{"compound": "a-(SnO₂)₀.₈₈₃(Ta₂O₅)₀.₁₁₇", "method": "ML-r2SCAN with HSE06's shift", "remark": "a learned potential made the glass; this method failed a lab check", "estimated Tauc gap [eV]": 3.08}
{"compound": "a-(ZrO₂)₀.₈₅₇(Sc₂O₃)₀.₁₄₃", "method": "ML-r2SCAN with HSE06's shift", "remark": "a learned potential made the glass; this method failed a lab check", "estimated Tauc gap [eV]": 5.13}
{"compound": "a-Si₀.₆₂Ti₀.₃₈O₁.₆₀₇N₀.₂₆₂", "method": "ML-r2SCAN with HSE06's shift", "remark": "a learned potential made the glass; this method failed a lab check", "estimated Tauc gap [eV]": 3.97}
{"compound": "amorphous Ta67Ti24Zr9 oxide", "method": "ML-r2SCAN with HSE06's shift", "remark": "a learned potential made the glass; this method failed a lab check", "estimated Tauc gap [eV]": 4.40}